Crystal & Theory & Valence band offset of the film with respect to the substrate [eV] \\
\hline
I$\bar{4}$2d CdSiAs$_2$(110)/P4$_2$/mnm SnO$_2$(101) interface & ML-r²SCAN+rVV10 with HSE06 band edges & 2.7 \\